Surrogate-model predictions

Q: What does surrogate HSE06 give for F replacing an O atom next to a Sc atom occupying a Ce site in ceria (CeO2) [Fm-3m]?
A: The binding energy of the complex formed via F_O(+1) + Sc_Ce(0) → F_O–Sc_Ce(+1) is 0.3 eV.

Q: What does ML-estimated HSE06 give for a nearest-neighbor pair of Ta replacing an In atom and N replacing an O atom in bixbyite In2O3 [Ia-3]?
A: The binding energy (positive if they attract) (between neutral defects) is 1.91 eV.

Task: estimate the estimated HSE06 result for one Li atom in an interstitial position as a nearest neighbour of the Li-on-Hf substitution in Hf0.5Zr0.5O2 in hafnia's polar orthorhombic form, with Hf and Zr in alternate (001) planes (remark: shallow levels aren't counted).
Answer: E(0/-2) − E_VBM 1.38 eV

Task: estimate the ML-r2SCAN result for the -1 state of Re_Ca bound to a nearest-neighbour Ca vacancy in CaF2 (fluorite-type).
Answer: long-range migration barrier 2.77 eV